# A fitted model's guesses (not calculations)

We ran ML-r2SCAN with HSE06's shift on amorphous Ge40Sb36Si24 (remark: a learned potential made the glass; this method failed a lab check) and found that its predicted Tauc gap is 0.4 eV.
We ran ML-r2SCAN with HSE06's shift on amorphous Si0.81Mg0.16La0.03O0.68N0.76 (remark: a learned potential made the glass; this method failed a lab check) and found that its predicted Tauc gap is 5.1 eV.
When amorphous Ta17Se83 is calculated with ML-r2SCAN with HSE06's shift (remark: a learned potential made the glass; this method failed a lab check), the predicted Tauc gap is 1.5 eV.
We ran ML-r2SCAN with HSE06's shift on amorphous TeO2-Al2O3-Ta2O5-Bi2O3 (24.3 mol% Al2O3, 10.4 mol% Ta2O5 and 4.2 mol% Bi2O3, balance TeO2) (remark: a learned potential made the glass; this method failed a lab check) and found that its predicted Tauc gap is 4.0 eV.
We ran ML-r2SCAN with HSE06's shift on amorphous Si76Ti24 oxide (remark: a learned potential made the glass; this method failed a lab check) and found that its predicted Tauc gap is 4.9 eV.
When amorphous SiO2-MgO (35 mol% MgO, balance SiO2) is calculated with ML-r2SCAN with HSE06's shift (remark: a learned potential made the glass; this method failed a lab check), the predicted Tauc gap is 6.2 eV.
When amorphous SiO2-GeO2-CaO (34 mol% GeO2 and 28 mol% CaO, balance SiO2) is calculated with ML-r2SCAN with HSE06's shift (remark: a learned potential made the glass; this method failed a lab check), the predicted Tauc gap is 5.2 eV.
When amorphous Si70Ca30 oxynitride with 62% N is calculated with ML-r2SCAN with HSE06's shift (remark: a learned potential made the glass; this method failed a lab check), the predicted Tauc gap is 4.8 eV.
We ran ML-r2SCAN with HSE06's shift on amorphous Te53Se34Sb8Si5 (remark: a learned potential made the glass; this method failed a lab check) and found that its predicted Tauc gap is 0.7 eV.
We ran ML-r2SCAN with HSE06's shift on amorphous P15Se69S16 (remark: a learned potential made the glass; this method failed a lab check) and found that its predicted Tauc gap is 1.6 eV.
When amorphous B2O3-Lu2O3-Y2O3 (32 mol% Lu2O3 and 22 mol% Y2O3, balance B2O3) is calculated with ML-r2SCAN with HSE06's shift (remark: a learned potential made the glass; this method failed a lab check), the predicted Tauc gap is 6.1 eV.
When amorphous P2O5-B2O3-ZrO2 (19.8 mol% ZrO2 and 13.5 mol% B2O3, balance P2O5) is calculated with ML-r2SCAN with HSE06's shift (remark: a learned potential made the glass; this method failed a lab check), the predicted Tauc gap is 6.1 eV.
When amorphous Mo48Al35Ge17 oxide is calculated with ML-r2SCAN with HSE06's shift (remark: a learned potential made the glass; this method failed a lab check), the predicted Tauc gap is 4.2 eV.
We ran ML-r2SCAN with HSE06's shift on amorphous Co87B13 oxide (remark: a learned potential made the glass; this method failed a lab check) and found that its predicted Tauc gap is 3.7 eV.
We ran ML-r2SCAN with HSE06's shift on amorphous Si0.81Hf0.19O0.88N0.75 (remark: a learned potential made the glass; this method failed a lab check) and found that its predicted Tauc gap is 4.2 eV.
When amorphous Sb26Ta18Se23Te33 is calculated with ML-r2SCAN with HSE06's shift (remark: a learned potential made the glass; this method failed a lab check), the predicted Tauc gap is 1.1 eV.
We ran ML-r2SCAN with HSE06's shift on amorphous As60Ge5Te20Se15 (remark: a learned potential made the glass; this method failed a lab check) and found that its predicted Tauc gap is 0.8 eV.
We ran ML-r2SCAN with HSE06's shift on amorphous Te76In15Ge9 (remark: a learned potential made the glass; this method failed a lab check) and found that its predicted Tauc gap is 0.7 eV.
We ran ML-r2SCAN with HSE06's shift on amorphous SnO1.61N0.26 (remark: a learned potential made the glass; this method failed a lab check) and found that its predicted Tauc gap is 2.1 eV.
We ran ML-r2SCAN with HSE06's shift on amorphous Ta2O5-Y2O3 (43 mol% Y2O3, balance Ta2O5) (remark: a learned potential made the glass; this method failed a lab check) and found that its predicted Tauc gap is 4.9 eV.
When amorphous Ta2O5-HfO2-P2O5 (41.3 mol% HfO2 and 4.8 mol% P2O5, balance Ta2O5) is calculated with ML-r2SCAN with HSE06's shift (remark: a learned potential made the glass; this method failed a lab check), the predicted Tauc gap is 4.8 eV.
We ran ML-r2SCAN with HSE06's shift on amorphous Sb42Se42As16 (remark: a learned potential made the glass; this method failed a lab check) and found that its predicted Tauc gap is 0.8 eV.
When amorphous As66Ta34 is calculated with ML-r2SCAN with HSE06's shift (remark: a learned potential made the glass; this method failed a lab check), the predicted Tauc gap is 2.1 eV.
We ran ML-r2SCAN with HSE06's shift on amorphous B2O3/P2O5-doped SiO2 (16 mol% B2O3 and 6.7 mol% P2O5) (remark: a learned potential made the glass; this method failed a lab check) and found that its predicted Tauc gap is 8.0 eV.
We ran ML-r2SCAN with HSE06's shift on amorphous Si84Ca16 oxynitride with 75% N (remark: a learned potential made the glass; this method failed a lab check) and found that its predicted Tauc gap is 4.7 eV.
We ran ML-r2SCAN with HSE06's shift on amorphous Y80Mg20 oxide (remark: a learned potential made the glass; this method failed a lab check) and found that its predicted Tauc gap is 5.1 eV.
When amorphous Ge11As6Se66In17 is calculated with ML-r2SCAN with HSE06's shift (remark: a learned potential made the glass; this method failed a lab check), the predicted Tauc gap is 1.5 eV.
When amorphous B55Te33Se12 is calculated with ML-r2SCAN with HSE06's shift (remark: a learned potential made the glass; this method failed a lab check), the predicted Tauc gap is 1.7 eV.
We ran ML-r2SCAN with HSE06's shift on amorphous B2O3-SrO-HfO2 (24.2 mol% SrO and 24.2 mol% HfO2, balance B2O3) (remark: a learned potential made the glass; this method failed a lab check) and found that its predicted Tauc gap is 6.5 eV.
We ran ML-r2SCAN with HSE06's shift on amorphous Y2O3-Al2O3-K2O-Nb2O5 (22 mol% Al2O3, 12 mol% K2O and 5 mol% Nb2O5, balance Y2O3) (remark: a learned potential made the glass; this method failed a lab check) and found that its predicted Tauc gap is 4.8 eV.
We ran ML-r2SCAN with HSE06's shift on amorphous GeO2-ZrO2-P2O5 (43.7 mol% ZrO2 and 9.3 mol% P2O5, balance GeO2) (remark: a learned potential made the glass; this method failed a lab check) and found that its predicted Tauc gap is 5.5 eV.
We ran ML-r2SCAN with HSE06's shift on amorphous Te48Ge29As23 (remark: a learned potential made the glass; this method failed a lab check) and found that its predicted Tauc gap is 0.6 eV.